Estimated by a model fitted to DFT

Within ML-estimated HSE06 hybrid DFT, platinum hopping between interstitial positions in rutile tin(IV) oxide (q=+1) is found to have a migration barrier of 0.55 eV. Within estimated r2SCAN meta-GGA, Hf migration by the vacancy mechanism in YOF (R-3m) (rhombohedral, on Y's site, paired with a vacancy of Y, charge -2) is found to have a migration barrier of 3.33 eV. Fe migration by the interstitial mechanism in SiC (P63mc) (4H, charge +3) was studied in estimated r2SCAN meta-GGA, where its migration barrier equals 2.81 eV. Sulfur hopping between interstitial positions in rutile germanium(IV) oxide (q=0) was studied in ML-predicted HSE06 hybrid DFT, where its migration barrier equals 0.84 eV. Ag migration by the vacancy mechanism in NiSi2 (Fm-3m) (fluorite-type, on Ni's site, paired with a vacancy of Ni) was studied in estimated r2SCAN meta-GGA, where its migration barrier equals 3.39 eV. Within surrogate r2SCAN meta-GGA, diffusion of the W_{Ti}-V_{Ti} complex in rock-salt titanium(IV) carbide is found to have a migration barrier of 5.55 eV. Diffusion of the Fe_{Ga}-V_{Ga} complex in zinc-blende gallium monoarsenide (q=-3) was studied in ML-predicted r2SCAN meta-GGA, where its migration barrier equals 1.97 eV. Within ML-r2SCAN meta-GGA, Y migration by the interstitial mechanism in SrTiO3 (I4/mcm) (tetragonal, charge +3) is found to have a migration barrier of 1.65 eV. Gold hopping between interstitial positions in bixbyite yttrium sesquioxide (q=+3) was studied in surrogate HSE06 hybrid DFT, where its migration barrier equals 1.44 eV. Within ML-r2SCAN meta-GGA, tin hopping between interstitial positions in garnet Y₃Al₅O₁₂ (q=+2) is found to have a migration barrier of 1.12 eV. Within ML-predicted HSE06 hybrid DFT, Fe migration by the interstitial mechanism in Cu2O (Pn-3m) (cuprite, charge +3) is found to have a migration barrier of 0.61 eV. Tungsten hopping between interstitial positions in zinc-blende aluminium arsenide (q=+1) was studied in ML-predicted r2SCAN meta-GGA, where its migration barrier equals 1.39 eV. Within ML-estimated r2SCAN meta-GGA, diffusion of the Te_{C}-V_{C} complex in diamond-cubic carbon (q=-2) is found to have a migration barrier of 9.95 eV. Diffusion of the As_{N}-V_{N} complex in wurtzite aluminium nitride (q=+3) was studied in ML-estimated r2SCAN meta-GGA, where its migration barrier equals 3.29 eV. Diffusion of the Si_{Zn}-V_{Zn} complex in zinc-blende ZnTe (q=-2) was studied in estimated HSE06 hybrid DFT, where its migration barrier equals 1.63 eV. Zinc hopping between interstitial positions in zircon-type ZrSiO₄ (q=+2) was studied in ML-estimated r2SCAN meta-GGA, where its migration barrier equals 0.07 eV. Mo migration by the interstitial mechanism in ZnO (P63mc) (wurtzite, charge +3) was studied in estimated r2SCAN meta-GGA, where its migration barrier equals 1.22 eV. Within estimated r2SCAN meta-GGA, diffusion of the Lu_{In}-V_{In} complex in zinc-blende indium monophosphide (q=-3) is found to have a migration barrier of 1.74 eV. Arsenic hopping between interstitial positions in monoclinic hafnium(IV) oxide (q=+5) was studied in ML-predicted r2SCAN meta-GGA, where its migration barrier equals 2.77 eV. Germanium hopping between interstitial positions in fluorite-type calcium difluoride (q=+2) was studied in ML-r2SCAN meta-GGA, where its migration barrier equals 1.74 eV. Se migration by the interstitial mechanism in InGaZnO4 (P2/m) (ordered crystalline, charge +2) was studied in surrogate r2SCAN meta-GGA, where its migration barrier equals 1.2 eV. Within ML-estimated r2SCAN meta-GGA, germanium hopping between interstitial positions in zinc-blende boron monoarsenide (q=+2) is found to have a migration barrier of 1.82 eV.